Estimates, from a fitted model

Columns: ML-estimated band gap [eV]; ML-estimated melting point [K]; ML-estimated Debye temperature θ_D [K]; ML-estimated formation energy [eV/atom]; ML-estimated shear modulus [GPa]
Br<sub>6</sub>K<sub>2</sub>Pd, 1.60 686 142 -1.12 6.7
K2Cu2Sb2Se5, 1.29 803 177 -0.59 12.4
AgGa<sub>3</sub>Te<sub>5</sub>, 1.19 1030 194 -0.40 18.9
Cd<sub>0.5</sub>P<sub>0.5</sub>In, 0.59 655 190 -0.12 20.7
BaO<sub>4</sub>Sb<sub>2</sub>, 3.32 1145 218 -2.04 16.6
Ag<sub>2</sub>Al<sub>2</sub>S<sub>3</sub>Se, 3.06 1287 251 -0.87 19.9
Te<sub>0.1</sub>WO<sub>2.9</sub>, 2.06 1437 342 -2.09 57
RbAsS4, 2.45 682 184 -0.55 7.8